Surrogate-model predictions

According to estimated r2SCAN+rVV10, AlN(11-20) covered by ZrSe₃(001) has a separation work of 0.4 J/m2.
According to estimated r2SCAN+rVV10, Tl(0001) on top of Li₂O(110) (antifluorite structure) (remark: this method failed a lab check: a work of adhesion's change between two substrates) has an ideal work of separation (W_sep) of 0.5 J/m2.
According to estimated r2SCAN+rVV10, CaMg₂As₂(0001) covered by hexagonal Si₃N₄(10-10) has a separation work of 2.1 J/m2.
According to estimated r2SCAN+rVV10, LuNiSb(110) covered by Hf₅Te₄(110) (remark: this method failed a lab check: work of separation) has a separation work of 1.4 J/m2.
At the estimated r2SCAN+rVV10 level, rhombohedral Ga₂O₃(01-12) covered by InNbO₄(010) shows a separation work of 2.1 J/m2.
According to estimated r2SCAN+rVV10, monoclinic MoO₂(010) covered by PtSe₂(0001) has a separation work of 0.3 J/m2.
According to estimated r2SCAN+rVV10, Bi₂Se₃(0001) covered by Li₃P(10-10) has a separation work of 0.4 J/m2.
At the estimated r2SCAN+rVV10 level, V₂O₅(001) covered by Nb₃S₄(10-10) (remark: this method failed a lab check: work of separation) shows a separation work of 1.6 J/m2.
At the estimated r2SCAN+rVV10 level, FeS₂(100) covered by KH(100) shows a separation work of 0.4 J/m2.
At the estimated r2SCAN+rVV10 level, Ta₃Al₂C(100) covered by Mo₃Al₂C(100) shows a separation work of 5.2 J/m2.
According to estimated r2SCAN+rVV10, Sb(0001) on top of Ta-terminated TaN(10−11) (tungsten carbide structure) (remark: this method has passed no lab check, and failed one on pairs that react) has an ideal work of separation (W_sep) of 2.6 J/m2.
According to estimated r2SCAN+rVV10, P4/mmm TaRu(101) on Pnma LaCrO3(001) (remark: this method failed a lab check: work of separation) has a separation work of 3.6 J/m2.
According to estimated r2SCAN+rVV10, HoRh(110) covered by PtSn(10-10) has a separation work of 2.3 J/m2.
According to estimated r2SCAN+rVV10, FeNi₃(100) covered by HfC(100) has a separation work of 3.1 J/m2.
According to estimated r2SCAN+rVV10, Fd-3m LaRh2(110) on Pm-3m TiTc(110) has a separation work of 3.9 J/m2.
At the estimated r2SCAN+rVV10 level, Fe(111) covered by HfW₂(111) shows a separation work of 4.7 J/m2.